These calculated values have been blurred a little, so none is exact.

The approximate HSE value of the transition level above valence band (+3/+1) for the Si$_{Ga}$–V$_{O}$ pair in InGaZnO$_4$ (IGZO) (P2/m, an ordered alloy) is about 2.1 eV.
Based on approximate r²SCAN, the transition level above valence band (0/-1) for the C$_{Si}$–N$_{C}$ pair in 4H-silicon carbide is estimated at about 2.7 eV.
Modelling the V$_{Ca}$–V$_{Ca}$ pair in alpha-calcium fluoride (remark: v_Ca–v_Ca(-3) may not be converged; v_Ca–v_Ca(-4) may not be converged) with approximate HSE, one finds that the transition level above valence band (-3/-4) is 3.8 eV.
[approximate r²SCAN] The transition level above valence band (+1/-1) for a H$_{i}$ center in 3C-silicon carbide (F-43m) is 1.51 eV.
Our approximate HSE estimate of the transition level above valence band (-2/-4) for the Ga$_{Hf}$–N$_{O}$ pair in HfZrO$_4$ (HZO) (Pc, an ordered alloy) (remark: Ga_Hf–N_O(-4) can rearrange into a lower defect; some electrons of Ga_Hf–N_O(-4) may be the host's own; the host may rearrange around Ga_Hf–N_O(-4)) is about 5.77 eV.
Using approximate PBE0, we find that the transition level above valence band (0/-1) for the Ta$_{Hf}$–Zr$_{Hf}$ pair in baddeleyite-type hafnia is 6.08 eV.
According to approximate HSE, the transition level above valence band (0/-1) for the V$_{La}$–V$_{O}$ pair in rhombohedral perovskite LAO equals 0.68 eV.
For Si on B's site next to a vacancy of B in BN (F-43m), the approximate r²SCAN transition level above valence band (-1/-2) is about 2.82 eV.
